Machine-learning estimates, not calculations

{"compound": "4H-SiC", "system": "N_{i}–K_{Si} center", "method": "ML-estimated HSE06", "remark": "shallow levels aren't counted", "(+/0) CTL above the VBM [eV]": 0.72}